Q: What does ML-r²SCAN+rVV10 with HSE06 band edges give for R3m InSe(0001) on Pnma SrCaSn(001), fit 3?
A: The valence-band edge of InSe above that of SrCaSn is -1.29 eV.

Q: What does ML-r²SCAN+rVV10 with HSE06 band edges give for tetragonal TlInTe$_2$(100) on rhombohedral RbLuS$_2$(10$\bar{1}$4)?
A: The valence-band edge of TlInTe$_2$ above that of RbLuS$_2$ is 0.33 eV.